Surrogate-model predictions (not simulated directly).

ML-r2SCAN meta-GGA run on GaNi/a-ZrO2 interface, with 4.5 O/nm² at the interface (remark: a learned potential made the glass) finished: unrelaxed work of adhesion = 2.78 J/m2
ML-r2SCAN meta-GGA run on Co3Ni/a-HfO2 interface (remark: a learned potential made the glass) finished: unrelaxed work of adhesion = 2.00 J/m2
ML-r2SCAN meta-GGA run on crystalline V3Hf/a-ZrO2 interface, with 7 O/nm² at the interface (remark: a learned potential made the glass) finished: unrelaxed work of adhesion = 3.17 J/m2
ML-r2SCAN meta-GGA run on largely disordered AgPb/a-ZrO2 interface, with 7 O/nm² at the interface (remark: a learned potential made the glass) finished: unrelaxed work of adhesion = 2.80 J/m2
ML-r2SCAN meta-GGA run on Ru3Al/a-HfO2 interface (remark: a learned potential made the glass) finished: unrelaxed work of adhesion = 2.32 J/m2
ML-r2SCAN meta-GGA run on Ta3Nb/a-HfSiO4 interface (remark: a learned potential made the glass) finished: unrelaxed work of adhesion = 2.28 J/m2
ML-r2SCAN meta-GGA run on largely disordered ReTl on amorphous ZrO2 (remark: a learned potential made the glass) finished: unrelaxed work of adhesion = 0.61 J/m2
ML-r2SCAN meta-GGA run on BaRu on amorphous Al2O3 (remark: a learned potential made the glass) finished: unrelaxed work of adhesion = 1.80 J/m2
ML-r2SCAN meta-GGA run on crystalline Ta3HfN4/a-ZrO2 interface, with 2 O/nm² at the interface (remark: a learned potential made the glass) finished: unrelaxed work of adhesion = 3.38 J/m2
ML-r2SCAN meta-GGA run on InTi/a-ZrO2 interface (remark: a learned potential made the glass) finished: unrelaxed work of adhesion = 2.12 J/m2
ML-r2SCAN meta-GGA run on crystalline HfTaC2/a-Al2O3 interface, with 7 O/nm² at the interface (remark: a learned potential made the glass) finished: unrelaxed work of adhesion = 1.76 J/m2
ML-r2SCAN meta-GGA run on crystalline NbTaN2/a-HfO2 interface (remark: a learned potential made the glass) finished: unrelaxed work of adhesion = 1.46 J/m2